Formula  Symmetry  System  Method  Remark  Result
Mn₃Mo  P4/mmm  (113) face  ML-r²SCAN  -  γ_surf 2.15 J/m²
SiO₂(101) [I4̄2d] covered by cubic CsF(100)  -  -  ML-r²SCAN+rVV10 with HSE06 band edges  -  E_v(CsF) - E_v(SiO₂) 3.07 eV
V₃Te₄  C2/m  -  ML-r²SCAN+rVV10  without LO-TO splitting  ω_max(Γ) 244 1/cm
Ti₂V₄Ir₃Pt₉  Cm  -  ML-r²SCAN  -  bulk modulus 260 GPa